hexagonal Hf$_{4}$SnPN$_{2}$ [P$\bar{6}$m2], (11$\bar{2}$0) facet / ML-r²SCAN / work function Φ 3.50 eV
tetragonal Sc$_{6}$GaBi [P4/mmm] / ML-r2SCAN+rVV10 / formation energy per atom -0.40 eV atom⁻¹
orthorhombic Lu$_{2}$Mo$_{4}$Zn$_{3}$C$_{3}$ [Cmcm], (010) facet / ML-r²SCAN / work function Φ 4.06 eV
tetragonal RbCrP$_{2}$S$_{7}$ [P$\bar{4}$2m], temperature: 300 / ML-r²SCAN / mean κ$_{lat}$ at 300 K with no phonon–isotope scattering (r2SCAN phonon BTE) 0.75 W/mK
orthorhombic CsAu$_{5}$As$_{8}$ [Cmmm] / ML-r2SCAN+rVV10 / formation energy per atom -0.12 eV atom⁻¹
melt-quenched amorphous silicon phosphorus oxide (P/(Si+P) = 0.03) / ML-r²SCAN (remark: a learned potential made the glass) / total dielectric constant (electronic + ionic) 3.79
stack with a mixed oxide of titanium (75%) and zirconium (25%) between amorphous SiO$_{2}$ and amorphous HfO$_{2}$ / ML-r²SCAN (remark: a learned potential made the glass; this method failed a lab check; the HfO2 is largely crystalline) / V$_{th}$ shift -0.066 V
tetragonal Ba$_{2}$CaIn$_{2}$O$_{6}$ [I4/mmm], (105) facet / ML-r²SCAN / ionization energy 4.07 eV